Estimated by a model fitted to DFT

P4/mmm CoPt(100) on Cmcm TiSi2(021) was studied in surrogate r2SCAN+rVV10, where its work of separation equals 4.71 J/m².

Within surrogate r2SCAN+rVV10, PdGa(100) [P2_13]/NdCd(110) [Pm-3m] is found to have a work of separation of 2.31 J/m².

Within surrogate r2SCAN+rVV10, Cs(100) [Im-3m]/Ir(100) [Fm-3m] is found to have a work of separation of 1.71 J/m².

Within surrogate r2SCAN+rVV10, KTaO3(100) [Pm-3m]/BaTe(100) [Fm-3m] is found to have a work of separation of 0.3 J/m².